Estimated by a model fitted to DFT

{"formula": "o-HfO2", "sg": "Pca2_1, No. 29", "case": "Ca_Hf–Se_O pair", "xc": "ML-HSE06 hybrid DFT", "binding energy (positive if they attract) (Ca_Hf(0) + Se_O(+2) → Ca_Hf–Se_O(+2)) [eV]": 2.45}
{"formula": "Si", "case": "Ga_Si–P_Si pair", "xc": "ML-HSE06 hybrid DFT", "binding energy (positive if they attract) (Fermi level at the valence band's top) [eV]": 0.78}
{"formula": "α-Al2O3", "sg": "R-3c, No. 167", "case": "Mg_Al–S_O pair", "xc": "estimated HSE06 hybrid DFT", "binding energy (positive if they attract) (Fermi level at the valence band's top) [eV]": 2.51}
{"formula": "monoclinic Ga2O3", "case": "C_O–Cr_i pair", "xc": "ML-estimated HSE06 hybrid DFT", "binding energy (positive if they attract) (C_O(-1) + Cr_i(+1) → C_O–Cr_i(0)) [eV]": 1.93}
{"formula": "quartz (O2Si)", "sg": "P3_221, No. 154", "case": "Fe_Si–P_Si pair", "xc": "estimated HSE06 hybrid DFT", "binding energy (positive if they attract) (between neutral defects) [eV]": 5.52}
{"formula": "MgO", "case": "Ga_Mg–P_O pair", "xc": "ML-estimated HSE06 hybrid DFT", "binding energy (positive if they attract) (Ga_Mg(+1) + P_O(+5) → Ga_Mg–P_O(+6)) [eV]": -1.34}
{"formula": "4H-CSi", "sg": "P6_3mc, No. 186", "case": "defect pair of Sb on the Si site and vanadium on the Si site", "xc": "surrogate HSE06 hybrid DFT", "binding energy (positive if they attract) (between neutral defects) [eV]": 1.69}
{"formula": "GaN", "case": "O_N–Y_Ga pair", "xc": "surrogate HSE06 hybrid DFT", "binding energy (positive if they attract) (between neutral defects) [eV]": 0.45}